Calculated results with some random noise added

{"compound": "o-HfO2", "space_group": "No. 29", "system": "F_O–Y_Hf", "method": "approximate HSE06", "pairing energy for neutral defects (positive if bound) [eV]": 5.18}
{"compound": "wurtzite GaN", "system": "Al_Ga–Ge_Ga", "method": "approximate HSE06", "pairing energy for Al_Ga⁰ + Ge_Ga⁺¹ -> (Al_Ga-Ge_Ga)⁺¹ (positive if bound) [eV]": 0.09}
{"compound": "α-Al2O3", "system": "C_Al–Ti_Al", "method": "approximate HSE06", "remark": "C_Al–Ti_Al(0) has rearranged away from the named sites", "pairing energy for neutral defects (positive if bound) [eV]": 1.88}
{"compound": "monoclinic Ga2O3", "system": "F_O–Ti_Ga", "method": "approximate HSE06", "pairing energy for F_O⁺¹ + Ti_Ga⁺¹ -> (F_O-Ti_Ga)⁺² (positive if bound) [eV]": -0.55}
{"compound": "zinc-blende AsGa", "space_group": "No. 216", "system": "Si_As–Te_As", "method": "approximate HSE06", "pairing energy for neutral defects (positive if bound) [eV]": 1.85}